Surrogate-model predictions

| Compound | Symmetry | System | Functional | Remark | Result |
|---|---|---|---|---|---|
| zinc-blende GaAs | - | Te substituting for As beside Ge substituting for Ga | ML-predicted HSE06 | - | energy lowering upon pairing, Ge_Ga(+1) + Te_As(+1) + 2 e⁻ → Ge_Ga–Te_As(0) -0.1 eV |
| alpha-Al2O3 | R-3c | iron on the aluminum site beside chlorine at an oxygen site | ML-estimated HSE06 | - | binding energy of the -2 complex 1.78 eV |
| SiC | - | Hf_C with a neighbouring V_C in charge state -2, 3C | ML-r2SCAN | - | hopping barrier for long-range diffusion 4.36 eV |
| cubic diamond (C) | - | interstitial C atom and Si at a site normally held by C side by side | ML-HSE06 | shallow levels aren't counted | 0/-1 level relative to the VBM 3.33 eV |